Machine-learning estimates for real and hypothetical materials (not calculations).

ML-r2SCAN+rVV10 with HSE06 band edges predicts that Cu (001)/TiO2 (101) (rutile type) has an n-type barrier height of 0.42 eV. ML-r²SCAN predicts that a LaSc4O6(100) slab (Cmcm) has a WF of 2.84 eV. an ML model of a learned potential predicts that a-Al–Si–O–N (25.1 at.% Al, 13.5 at.% Si, 54.6 at.% O and 6.7 at.% N) has a dens. of 2.74 g cm⁻³. ML-r2SCAN+rVV10 gives KGe3AsP2 (Pnma) a hole effective mass of 0.79 m_0. ML-r²SCAN gives Cs2CO3 (P21/c) an ε(0) of 7.6. ML-r2SCAN+U gives AgZnMoF6 (P-31c) a formation energy of -2.36 eV per atom. ML-r²SCAN gives Ba2SnS4 (Ama2) a r2SCAN-calculated ε_inf of 4.68. ML-r²SCAN gives HfZr2C3 (P-3m1) an incompressibility of 235 GPa. ML-HSE06 + SOC predicts that the junction between GaAs1−xPx (x = 0.125) and AlP on AlAs0.6875P0.3125(110) (remark: this method failed a lab check) has a valence band offset Ev(GaAs0.875P0.125) − Ev(AlP) of 0.97 eV. ML-r2SCAN with HSE06 band edges gives Al on Si's site in Na2ZrSi3O9 (P-1) (in the growth that favours it most) (remark: further charges may be stable) a formation energy ΔEf with the Fermi level at the center of the bandgap of 0.15 eV. an ML model of a dielectric-dependent hybrid + SOC predicts that the junction between Ba0.5Pb0.5Zr0.5Ti0.5O3 and SrxPb1−xZrO3 (x = 0.5) on LaScO3(001) (remark: this method failed a lab check) has a conduction band offset Ec(Sr0.5Pb0.5ZrO3) − Ec(Ba0.5Pb0.5Zr0.5Ti0.5O3) of 0.97 eV. ML-r²SCAN gives the (01-12) surface of CaHf(BO3)2 (R-3) a valence band maximum below the vacuum level of 7.75 eV.